Surrogate-model predictions for possibly hypothetical materials (not calculations)

When two-layer TaNi2Se3 is calculated with ML-r2SCAN+rVV10 (remark: this method failed a lab check), the ideal work of separation is 0.343 J m⁻².
When Al2O3(0001) [R-3c] with a NaAlF4(010) [Cmcm] overlayer is calculated with ML-r2SCAN+rVV10 with HSE06 band edges, the Ev(NaAlF4) - Ev(Al2O3) is -3.18 eV.
We ran ML-r2SCAN with HSE06's shift on non-crystalline Hf20.3Zr12.6Si2.1O54.5N10.4 (remark: a learned potential made the glass; this method failed a lab check) and found that its predicted E_Tauc is 3.96 eV.
When iridium incorporated on the boron sublattice in Ge3B7As3N7 [P3, No. 143] is calculated with ML-r2SCAN with HSE06 band edges (remark: further charges may be stable), the E(0/−) - E_VBM is 1.38 eV.
When Y2ZrTlCu2AgTe7 [P-1, No. 2] is calculated with ML-r2SCAN+rVV10, the mh* is 0.44 m0.
We ran ML-r2SCAN+rVV10 on amorphous Al58Si25Ba10Sr7 oxide (remark: a learned potential made the glass) and found that its mass per unit volume is 3.24 g/cm^3.
When Rb2As2P [Fmmm, No. 69] is calculated with ML-DFT-HSE06, the predicted energy gap is 1.09 eV.
When CaLaCe2Al3SiO12 [C2/c, No. 15] is calculated with ML-r2SCAN+U+rVV10, the E_form is -3.61 eV atom⁻¹.
When non-crystalline Hf-Y-Si-O (cation ratio Hf:Y:Si = 52:28:20) is calculated with ML-r2SCAN+rVV10 (remark: a learned potential made the glass), the mass per unit volume is 6.94 g/cm^3.
We ran ML-DFT-r2SCAN on Ca2C [Fm-3m, No. 225] (temperature: 300) and found that its lattice contribution to the thermal conductivity at room temperature (directional average, single isotope per element, r2SCAN + BTE) is 12.5 W m-1 K-1.
When KNaFeGeO4 [I-4, No. 82] (at 300 K) is calculated with ML-r2SCAN+U, the isotopically pure κph is 2.44 W m-1 K-1.
We ran ML-r2SCAN+rVV10 on a Li2PdO2(011) [Immm]/SrZrN2(10-14) [R-3m] stack (remark: this method failed a lab check) and found that its work of separation W_sep is 1.25 J m⁻².
When a ScRh3(111) [Pm-3m]/BiAlO3(11-20) [R3c] stack is calculated with ML-r2SCAN+rVV10 (remark: this method failed a lab check), the work of separation W_sep is 2.74 J m⁻².
When I41/amd TiO2(101) on Pm-3m TmTl(110) is calculated with ML-r2SCAN+rVV10 (remark: this method failed a lab check), the work of separation W_sep is 2.29 J m⁻².
We ran ML-DFT-r2SCAN on BeAl2Si34C36 [Cm, No. 8] (remark: without LO-TO splitting) and found that its top zone-centre optical mode is 945 cm⁻¹.
When a single zinc impurity atom in body-centered cubic W is calculated with ML-DFT-r2SCAN, the solution energy relative to the elemental solute is 1.23 eV.